Approximate values: calculated results with some random noise added.

In this work, the electron barrier height shift for Se_Si at the a-Ti0.50(Si,Ge)0.50/Si0.5Ge0.5 interface (layer 1, site 5, neighbors: 4 Ti + 2 Si, wide sample 4) at the approximate r2SCAN (VASP, relaxed) level is about 0.11 eV.
The complex binding energy (positive means attraction) for neutral pair from neutral constituents for F on O's site next to interstitial H in InGaZnO4 (P2/m, an ordered alloy), according to approximate HSE, is -0.47 eV.
When substitutional B on Si site 10 (4 Ti and 4 Si neighbors) in the film of the amorphous Ti0.33Si0.67/Si contact (sample 3) is treated with approximate r2SCAN (VASP, relaxed), the segregation energy relative to the bulk is about -1.06 eV.
Within the approximate HSE approximation, the metastable (+/0) CTL above the VBM for the S_P-O_P complex in zinc-blende InP (F-43m, No. 216) (remark: the host may rearrange around O_P–S_P(0)) takes the value about 0.9 eV.
For Nb migration by the vacancy mechanism in Cu (Fm-3m, fcc, on Cu's site, paired with a vacancy of Cu), the highest saddle-point energy for solute jumps at the approximate r²SCAN level of theory is 0.85 eV.
The E(impurity at interface) − E(impurity in bulk Ge) that approximate r²SCAN assigns to the Ge/Si(110) heterojunction with Br incorporated interstitially at the interface (incorporated dose: 0.8x10^14 at/cm2) (remark: another sort of site lies lower) is about 0.06 eV.
At the approximate HSE level, the complex binding energy (positive means attraction) for As_Si^+ + Sc_Si^0 → (As_Si-Sc_Si)^+ for the Sc_Si-As_Si complex in 4H-SiC is about 0.3 eV.
